Wherever a method is named below, the value is a machine-learned estimate of what it would give, not a calculation or measurement. Some random noise has been added.

[estimated DFT-HSE06] The binding energy (drop in energy from two distant neutral defects to one neutral pair) for the nearest-neighbour pair of the In_W substitutional defect and vanadium occupying one W site in ML WSe₂ is about 0.9 eV.
Based on estimated DFT-r2SCAN, the work of separation (relaxed separated slabs minus the joined interface, per unit area, with the impurity on its preferred side) for Rh(111) on β-gallia-structured Ga₂O₃(010) with 0.38 ML of sulfur trapped beneath the film (remark: not checked against measurements) is estimated at about 0.16 J/m2.
Method: estimated r²SCAN+rVV10; property: separation energy per unit area (after relaxation, impurity kept on the side that minimizes the energy); structure: Al(001) deposited over 12.7 atoms of chlorine per square nanometre on LiF(001) (remark: this method failed a lab check: a work of adhesion's change between two substrates); value: about 0.4 J/m2.
Question: For a substitutional carbon atom in the interfacial region of ScGa/SiGe(001) (remark: an idealized interface), what is the dopant segregation energy (best interface site relative to the semiconductor interior, negative if the interface is preferred) in estimated DFT-r2SCAN? Answer: about -0.3 eV.
Estimated DFT-HSE06 puts the defect binding energy (pair and separate parts all uncharged, positive means bound) for ML WS₂ containing a single silver adatom and an added copper atom on top of the layer as nearest neighbours at 1.4 eV.
Based on estimated DFT-r2SCAN, the interfacial segregation energy for the palladium interstitial placed at the RhSi-on-Ge(001) interface (remark: an idealized interface) is estimated at -1.7 eV.
Estimated DFT-r2SCAN work of separation (relaxed, with the impurity staying on whichever surface gives the lower energy) for Nb(110) on LaOCl(001) with 1.2e15 atoms/cm² of chromium trapped beneath the film (remark: not checked against measurements): 0.6 J/m2.
The table lists the estimated DFT-HSE06 binding energy (positive if they attract) (between neutral defects) for the Sc_Zr-Znᵢ complex in baddeleyite (ZrO₂) as about 5.1 eV.
The estimated DFT-HSE06 result for the E_bind for neutral pair from neutral constituents (energy released on pairing) of a vacant phosphorus site next to a scandium-for-gallium substitution (Vac_P–Sc_Ga) in zincblende gallium phosphide (F-43m, No. 216) is 1.7 eV.
If you need the binding energy (positive if they attract) (between neutral defects) for the Va<sub>N</sub>–Ta<sub>Si</sub> pair in β-Si<sub>3</sub>N<sub>4</sub> (P6<sub>3</sub>/m, No. 176), estimated DFT-HSE06 gives about 1.8 eV.
The estimated r²SCAN+rVV10 number for the work of adhesion (energy per area to part the interface into relaxed surfaces, leaving the impurity where the energy is lower) of the Sr(111)/Al-ended V₂AlC(0001) junction incorporating oxygen at 7.8 atoms per nm² (remark: this method has passed no lab check, and failed one on pairs that react) is about 0.7 J/m2.
We report the estimated DFT-HSE06 E<sub>bind</sub> for neutral pair from neutral constituents (isolated defects minus complex) for the As<sub>O</sub>–Sc<sub>i</sub> center in tetragonal ZrSiO<sub>4</sub> (I4<sub>1</sub>/amd, #141) as about 4.5 eV.
If you need the dopant segregation energy for a-HfO₂ on Si₃Ge(001) with phosphorus substituting for Si at the interface (remark: an idealized interface; a learned potential made the glass), estimated DFT-r2SCAN gives -0.3 eV.
For substitutional sulfur on the Ge site at an interface site in the La/Ge(110) stack (remark: an idealized interface), estimated DFT-r2SCAN gives the bulk-to-interface segregation energy as -4.0 eV.
Turning to an extra hydrogen atom between lattice sites at the buried interface of Al-covered SiGe(001) (remark: an idealized interface), the estimated DFT-r2SCAN segregation energy (dopant energy at the best interface site minus that inside the semiconductor) amounts to -1.11 eV.
The estimated DFT-HSE06 functional places the association energy (neutral pair from neutral constituents, energy cost of separating the pair) for Si on O's site next to interstitial Na in wurtzite ZnO (P63mc) at about 1.41 eV.
We report the estimated DFT-HSE06 binding energy (neutral pair from neutral constituents, > 0 is attractive) for a Na–Ti defect pair (Na_i–Ti_i) in anatase (TiO2) as 0.35 eV.
Property: neutral-interstitial binding energy; system: the defect in diamond-cubic Ge (Fd-3m) made by adding an extra manganese atom between lattice sites to a dopant-vacancy complex of composition C2V; estimated DFT-HSE06 value: 4.5 eV.
